Machine-learning estimates, not calculations

1. P21/m TaSe3(10-2) on Fm-3m BaTe(100): surrogate r2SCAN+rVV10 (remark: this method failed a lab check: work of separation) work of separation 0.37 J/m²
2. trigonal CaMg2As2(10-11) deposited on orthorhombic SnS(100): surrogate r2SCAN+rVV10 work of separation 0.5 J/m²
3. Cmcm ScGe(111) on P63/mmc TiSe(10-10): surrogate r2SCAN+rVV10 work of separation 1.06 J/m²
4. tetragonal MnGa(001) deposited on tetragonal CdZnTe2(001) [zincblende (100)]: surrogate r2SCAN+rVV10 (remark: this method failed a lab check: work of separation) work of separation 1.7 J/m²
5. cubic SmRh(100) deposited on tetragonal RuO2(101): surrogate r2SCAN+rVV10 work of separation 4.46 J/m²
6. tetragonal Mo3B2(201) deposited on cubic VTc(110): surrogate r2SCAN+rVV10 work of separation 5.68 J/m²
7. monoclinic Pt3Si(10-1) deposited on orthorhombic RuP2(010): surrogate r2SCAN+rVV10 (remark: this method failed a lab check: work of separation) work of separation 2.57 J/m²
8. tetragonal Bi2OS2(001) deposited on orthorhombic LiC(112): surrogate r2SCAN+rVV10 work of separation 0.6 J/m²
9. hexagonal SrAg5(0001) deposited on orthorhombic LaRhO3(110): surrogate r2SCAN+rVV10 (remark: this method failed a lab check: work of separation) work of separation 2.2 J/m²
10. orthorhombic CuSbS2(001) deposited on cubic CrN(100): surrogate r2SCAN+rVV10 work of separation 0.88 J/m²
11. orthorhombic ZnGeN2(100) deposited on SiC(111)A (F-43m): surrogate r2SCAN+rVV10 work of separation 3.52 J/m²
12. Fm-3m MgSe(100) on R-3m Sb2Te3(0001): surrogate r2SCAN+rVV10 work of separation 0.3 J/m²